Surrogate-model predictions for possibly hypothetical materials (not calculations).

ML-HSE run on HgZn7Se8 (#216), Se_Hg defect (remark: further charges may be stable) finished: transition level above valence band (+1/0) = 0.46 eV
ML-r²SCAN+rVV10 run on Pm-3m Sc3InN(100)/R-3c Al2O3(01-12) (remark: this method failed a lab check) finished: work of separation = 1.89 J/m²
ML-r²SCAN+rVV10 run on P4/mmm Sr2Nb5O9(001)/Pm-3m BaSnO3(100) (remark: this method failed a lab check) finished: work of separation = 2.92 J/m²
ML-HSE run on ZnBeSe2 (Pna21), Zn on Se's site (remark: further charges may be stable) finished: transition level above valence band (0/-1) = 2.49 eV
ML-r²SCAN run on Ca(SH)2 (calcium hydrosulfide) (#58), (110) surface plane finished: ionization energy = 5.96 eV
ML-HSE06 + SOC run on interface of CdS with InAs on InP(001) (remark: this method failed a lab check) finished: electron barrier from the first layer into the second = -0.28 eV
ML-r²SCAN run on BeSe (P42/mnm) finished: electron effective mass = 0.40 electron masses
ML-r²SCAN+rVV10 with HSE06 band edges run on 1L SnO in contact with ZrSiTe (remark: this method failed a lab check) finished: electron barrier = 2.22 eV
ML-r²SCAN+rVV10 run on Y2SbSe (#166) finished: shear modulus = 44.6 GPa
ML-r²SCAN run on crystalline Cd3NbC4 in contact with a-Al2O3, with 7 O/nm² at the interface (remark: a learned potential made the glass; this method failed a lab check) finished: effective work function = 4.77 eV
an ML model of a dielectric-dependent hybrid + SOC run on interface of β-(AlxGa1−x)2O3 (x = 0.375) with β-Al0.25In0.25Ga1.5O3 on β-Al0.25Ga1.75O3(−201) (remark: this method failed a lab check) finished: electron barrier from the first layer into the second = -0.50 eV
ML-r²SCAN run on Ti3Mn2Ge3 (#193) (remark: without LO-TO splitting) finished: highest zone-center phonon = 334 cm⁻¹